CoZnK₂F₆ (P1)
functional: ML-r2SCAN and HSE06
static relative permittivity: 7.9

Ta₂SnO₆ (P1̄)
functional: ML-r2SCAN meta-GGA
static relative permittivity: 41.1

Ba3CaMnN4 (Cmcm)
functional: ML-r2SCAN meta-GGA
static relative permittivity: 23.1

PuMnF₆ (Fm3̄m)
functional: ML-r2SCAN+U and HSE06
static relative permittivity: 6.37